Compound; Space group; Case; Method; Surface energy [J/m2]
HfZr2Ir; P42/n; (110) surface; ML-r2SCAN; 1.8
NiV9O15 (310); P-1; -; ML-r2SCAN; 1.4
CaHg (211); Pm-3m; -; ML-r2SCAN; 0.7
Bi3O4F (0001); R-3m; -; ML-r2SCAN+rVV10; 0.2
YSc2Al; Immm; (011) surface; ML-r2SCAN; 1.3
Hf3Si2Ge4N12 (01-12); R-3m; -; ML-r2SCAN; 1.9
Li2CrVO4; P2/m; (001) surface; ML-r2SCAN; 1.2
MgV2Fe3 (001); P4/mmm; -; ML-r2SCAN; 1.3
Ba3Al (010); Cmcm; -; ML-r2SCAN; 0.3
rhodium monoboride (110); Cmcm; -; ML-r2SCAN; 1.9
NaPdZr2F11 (-112); P-1; -; ML-r2SCAN; 0.4
Li8AlPoTeAs3; Immm; (101) surface; ML-r2SCAN; 0.4
ScZrAl2; P4/mmm; (102) surface; ML-r2SCAN; 1.5
Rb3Ca2F7 (001); I4/mmm; -; ML-r2SCAN+rVV10; 0.3
Y2Bi5TePb4 (110); Pm-3m; -; ML-r2SCAN+rVV10; 0.5
BaY2MgO5; Pnma; (100) surface; ML-r2SCAN+rVV10; 1.4
Li3Ca3RhPd2 (001); Pmm2; -; ML-PBEsol; 0.7
TiCrTc2 (111); Fm-3m; -; ML-r2SCAN+rVV10; 3.5
Ca2ZnSb2 (112); I-42d; -; ML-r2SCAN+rVV10; 0.7
TiMn2Ga (110); Fm-3m; -; ML-r2SCAN+rVV10; 1.9
Ba3EuFe2Co6Si8 (103); I4/mmm; -; ML-r2SCAN; 1.2
Ga2SiO4Te (010); Pbcm; -; ML-r2SCAN; 0.3
Cs2CdGeCl6 (211); Fm-3m; -; ML-r2SCAN; 0.2
ZrNi (111); Pmma; -; ML-r2SCAN; 1.8